formula	space group	functional	Poisson ratio
Sc15Ti7Al2Rh12	Cmcm	ML-r2SCAN meta-GGA	0.325
SrPtN	Pnma	ML-r2SCAN meta-GGA	0.304
ordered K0.75Rb0.25N3	Pca21	ML-r2SCAN meta-GGA	0.293
La2PZn3Ga4	P-4m2	ML-r2SCAN meta-GGA	0.272
InCuSiSe4	I-4	ML-r2SCAN meta-GGA	0.271
CsZnScF6	Imma	ML-r2SCAN meta-GGA	0.294
Sc2IrPdIn4	Amm2	ML-r2SCAN meta-GGA	0.360
Nb4Ga11Si	Pmmm	ML-r2SCAN meta-GGA	0.212
RhCrBaN2	I-4m2	ML-r2SCAN meta-GGA	0.305
Mg6Sr2Si3	P-62m	ML-r2SCAN meta-GGA	0.204
NdAl2Co9	R-3m	ML-r2SCAN meta-GGA	0.366
RhCuLiF6	C2/c	ML-r2SCAN meta-GGA	0.315
InScCa2Ra2N	R3	ML-r2SCAN meta-GGA	0.267
RhMgLaSi2	I-4m2	ML-r2SCAN meta-GGA	0.246
Cu4Sr3Si2	C2/m	ML-r2SCAN meta-GGA	0.288
Ga3AgRh4La2	P-4m2	ML-r2SCAN meta-GGA	0.394
Cu3Rb3B2Te3S2	P4/m	ML-r2SCAN+rVV10	0.278
VRu6Si5	Cmmm	ML-r2SCAN meta-GGA	0.310
Ni6SbTe2	I4mm	ML-r2SCAN meta-GGA	0.329
Sm4Cu4Si3Ge3	P3m1	ML-r2SCAN meta-GGA	0.238
AlPtYb	P-62m	ML-r2SCAN meta-GGA	0.337
Tb3Co4Si8BiPt4	P1	ML-r2SCAN meta-GGA	0.296
Hf2Zr4Ti2Fe7	R-3m	ML-r2SCAN meta-GGA	0.276
ZnTi2LaGe4	Pmm2	ML-r2SCAN meta-GGA	0.248
rock-salt GdAs	-	ML-r2SCAN meta-GGA	0.217
BaSrNd4Fe2O10	P212121	ML-r2SCAN+U	0.307
AlZn2Si2Ni3	P4/mmm	ML-r2SCAN meta-GGA	0.335
CaAgSPd	P4/nmm	ML-r2SCAN meta-GGA	0.356
RbHC4O4Cl6	C2/c	ML-r2SCAN+rVV10	0.288
U2TaMn4Fe3S12	P-3m1	ML-r2SCAN meta-GGA	0.307
IrPt2Zn	Cmmm	ML-r2SCAN meta-GGA	0.319
Pb2NaBr5	I4/mcm	ML-r2SCAN+rVV10	0.272